Estimated by a model fitted to DFT

Task: estimate the surrogate r2SCAN+rVV10 result for the TaB2(10-11) (P6/mmm)/SnS2(0001) (P-3m1) interface (remark: this method failed a lab check: work of separation).
Answer: work of interfacial separation 0.75 J/m^2

Q: What does surrogate r2SCAN+rVV10 give for the Ni3Ge(111) (Pm-3m)/IrSi(101) (Pnma) interface?
A: The work of interfacial separation is 3.64 J/m^2.

Task: estimate the surrogate r2SCAN+rVV10 result for the Cu2SnTe3(010) (Imm2)/MgPd(100) (Pm-3m) interface.
Answer: work of interfacial separation 1.71 J/m^2

Q: What does surrogate r2SCAN+rVV10 give for CoAl(110) on B-ended ZrB2(0001) (aluminium diboride structure) (remark: this method has passed no lab check, and failed one on pairs that react)?
A: The work of separation (WoS) is 4.73 J/m^2.

Task: estimate the surrogate r2SCAN+rVV10 result for the YSi(010) (Cmcm)/HoTe(100) (Fm-3m) interface.
Answer: work of interfacial separation 1.18 J/m^2

Task: estimate the surrogate r2SCAN+rVV10 result for Sc(0001) on a MgB2(10−11) substrate (remark: this method has passed no lab check, and failed one on pairs that react).
Answer: work of separation (WoS) 3.58 J/m^2

Q: What does surrogate r2SCAN+rVV10 give for the MgPd(110) (Pm-3m)/NiSi2(110) (Fm-3m) interface?
A: The work of interfacial separation is 2.53 J/m^2.

Q: What does surrogate r2SCAN+rVV10 give for Pm-3m ZrRh3(110) on P4/mbm Ta3B2(110)?
A: The work of interfacial separation is 5.31 J/m^2.

Q: What does surrogate r2SCAN+rVV10 give for the HoMg(100) (Pm-3m)/LaTe(100) (Fm-3m) interface?
A: The work of interfacial separation is 1.3 J/m^2.

Task: estimate the surrogate r2SCAN+rVV10 result for Fm-3m PbTe(111) on Pnnm PtO2(010).
Answer: work of interfacial separation 1.16 J/m^2

Q: What does surrogate r2SCAN+rVV10 give for the Ir(110) (Fm-3m)/Tm2O2S(0001) (P-3m1) interface (remark: this method failed a lab check: work of separation)?
A: The work of interfacial separation is 2.06 J/m^2.

Task: estimate the surrogate r2SCAN+rVV10 result for Pbam Ru5Si3(010) on Fm-3m Ca(100).
Answer: work of interfacial separation 2.82 J/m^2

Q: What does surrogate r2SCAN+rVV10 give for Rh(001) on a Zr-terminated SrZrO3(010) substrate (remark: this method failed a lab check: a work of adhesion's change between two substrates)?
A: The work of separation (WoS) is 1.71 J/m^2.

Task: estimate the surrogate r2SCAN+rVV10 result for the V2GaC(10-10) (P63/mmc)/MgPd(110) (Pm-3m) interface.
Answer: work of interfacial separation 1.61 J/m^2

Task: estimate the surrogate r2SCAN+rVV10 result for the W(110) (Pm-3n)/PdGe(111) (Pnma) interface.
Answer: work of interfacial separation 3.85 J/m^2

Task: estimate the surrogate r2SCAN+rVV10 result for the TaN(11-20) (P-6m2)/HfO2(110) (Fm-3m) interface (remark: this method failed a lab check: work of separation).
Answer: work of interfacial separation 3.07 J/m^2